Machine-learning estimates, not calculations

estimated r²SCAN+rVV10 predicts that the hexagonal NbN(10-10)/double perovskite Ca<sub>3</sub>WO<sub>6</sub>(001) interface (remark: this method failed a lab check: work of separation) has a work of separation of 1.8 J/m².
estimated r²SCAN+rVV10 predicts that P63/mmc C(0001) on Fm-3m AgBr(100) (remark: this method failed a lab check: work of separation) has a work of separation of 0.33 J/m².
estimated r²SCAN+rVV10 gives the Sc(0001)/Nb-terminated 211 MAX-structured Nb<sub>2</sub>AlC(0001) interface (remark: this method has passed no lab check, and failed one on pairs that react) a work of separation of 4.01 J/m².
estimated r²SCAN+rVV10 gives the tetragonal Hf<sub>2</sub>Si(101)/cubic ZrMo<sub>2</sub>(100) interface a work of separation of 4.23 J/m².
estimated r²SCAN+rVV10 gives the rhombohedral AgScO<sub>2</sub>(01-12)/orthorhombic GeSe(100) interface a work of separation of 0.55 J/m².
estimated r²SCAN+rVV10 gives the M'-type GdTaO<sub>4</sub>(001)/B3 BeTe(110) interface a work of separation of 1.06 J/m².
estimated r²SCAN+rVV10 gives the sillenite-type Bi<sub>12</sub>SiO<sub>20</sub>(110)/rhombohedral BaTiO<sub>3</sub>(11-20) interface a work of separation of 0.86 J/m².
estimated r²SCAN+rVV10 predicts that Fm-3m NbN(100) on F-43m ScNiSb(100) (remark: this method failed a lab check: work of separation) has a work of separation of 1.83 J/m².
estimated r²SCAN+rVV10 predicts that the monoclinic Ta<sub>6</sub>S(10-1)/body-centered cubic Na(111) interface has a work of separation of 1.15 J/m².
estimated r²SCAN+rVV10 gives the trigonal CaZn<sub>2</sub>As<sub>2</sub>(0001)/rhombohedral Al<sub>2</sub>O<sub>3</sub>(0001) interface a work of separation of 1.03 J/m².
estimated r²SCAN+rVV10 predicts that the cubic ScPd<sub>3</sub>(111)/trigonal PtSe<sub>2</sub>(0001) interface has a work of separation of 1.6 J/m².
estimated r²SCAN+rVV10 gives Cmce KO(110) on Fm-3m Mg2Sn(110) a work of separation of 1.08 J/m².